crystal, space group, functional, estimated direct band gap [eV]
K2PdRh2O6, C2/m, ML-HSEsol, 2.60
K4HBrO2, "Cm, no. 8", ML-r2SCAN+rVV10, 2.72
K2Ge2VNbO10, "Pc, no. 7", ML-r2SCAN, 3.14
La2GaInTe6, P1, ML-r2SCAN, 1.26